The following values are all machine-learning estimates of the named functional's results, rather than calculations or measurements. Some random noise has been added.

Next is the Zr_Ti–Ru_i complex in anatase O2Ti, where ML-predicted DFT-HSE06 puts the pair binding energy for neutral pair from neutral constituents (> 0 is attractive) at about 0.1 eV.
[ML-predicted DFT-r2SCAN] The relaxed work of separation (impurity left on the energetically preferred surface) for the Ag(001)/HfC(001) interface after the addition of 8.4 atoms of N per square nanometre (remark: not checked against measurements) is about 1.24 J m⁻².
With the ML-predicted DFT-HSE06 functional, the interstitial detachment energy (cost of moving the added interstitial far from the cluster, all species neutral) for interstitial Ag added to a cluster of two P substituted next to a vacancy in diamond cubic Si (Fd-3m) works out to about 4.1 eV.
For the segregation energy (negative when the best interface site is more stable than a site inside the semiconductor) for the Pd_i defect at the junction of Ni2In3 and Si(001) (remark: an idealized interface), the ML-predicted DFT-r2SCAN value is -1.6 eV.
System: a layer of Pb(111) on a substrate of RuB2(110) with N impurities at 8.2e14 cm⁻² sandwiched between them (remark: not checked against measurements); functional: ML-predicted DFT-r2SCAN; relaxed film-substrate work of separation: 1.1 J m⁻².
For a film of TiN(001) on NaCl(001) with S at 9.0 atoms per nm² at the interface (remark: not checked against measurements), we find the ML-predicted DFT-r2SCAN separation energy per unit area (after relaxation, impurity kept on the side that minimizes the energy) to be 0.2 J m⁻².
If ML-predicted DFT-r2SCAN is used for NiAl(110) on B-terminated ZrB2(0001) with a sheet density of 4.6e14 C atoms per cm² between them (remark: not checked against measurements), the resulting work of separation (relaxed separated slabs minus the joined interface, per unit area, with the impurity on its preferred side) is 2.23 J m⁻².
This section concerns one Zn atom in an interstitial position at the interface that Ge(001) forms with La3Sn7 (relaxed from COD 1563210) (remark: an idealized interface), whose segregation energy in ML-predicted DFT-r2SCAN is -1.4 eV.
Modelling an O vacancy defect adjacent to a Cl atom occupying an O lattice site in alpha-Al2O3 with ML-predicted DFT-HSE06, one finds that the binding energy (positive if they attract) (between neutral defects) is about 0.8 eV.
Applied to the Na_i defect in the interfacial region of Os/Si(110) (remark: an idealized interface), ML-predicted DFT-r2SCAN gives the dopant segregation energy (positive if the dopant prefers the semiconductor interior to every interface site) as -1.8 eV.
The short answer is that the ML-predicted DFT-HSE06 neutral-state binding energy for the nearest-neighbour configuration of substitutional B on the W site and the O-on-Se substitution in ML WSe2 is 0.20 eV.
Based on ML-predicted DFT-r2SCAN, the relaxed work of separation for Sb(0001) deposited over 11.4 atoms of C per square nanometre on TaN-terminated ε-TaN-structured TaN(11-21) (remark: not checked against measurements) is estimated at 0.1 J m⁻².
In ML-predicted DFT-r2SCAN, the separation energy per unit area (after relaxation, impurity kept on the side that minimizes the energy) associated with Pd(111) on Ta2O5(100) with 1.0e15 B atoms per square centimetre trapped beneath the film (remark: not checked against measurements) is about 0.57 J m⁻².
In this work, the segregation energy (final minus initial energy as the dopant leaves the semiconductor interior for the best interface site) for a substitutional Zn atom at the interface that Ge(111) forms with ZrGe (remark: an idealized interface) at the ML-predicted DFT-r2SCAN level is about -0.7 eV.
